Surrogate-model predictions

P-6m2 MoC(10-10) on I4/mcm Cr5B3(101) was studied in ML-predicted r²SCAN+rVV10, where its work of separation equals 6.34 J/m².
Fm-3m Ag(110) on I4/mcm Nb5Ge3(110) was studied in ML-predicted r²SCAN+rVV10, where its work of separation equals 2.54 J/m².
the Ti(0001)–Si3N4(0001) (α-silicon nitride type) interface was studied in ML-predicted r²SCAN+rVV10 (remark: this method failed its lab check), where its work of separation equals 4.13 J/m².
Fd-3m ZnGa2O4(110) on F-43m CuI(110) was studied in ML-predicted r²SCAN+rVV10, where its work of separation equals 0.77 J/m².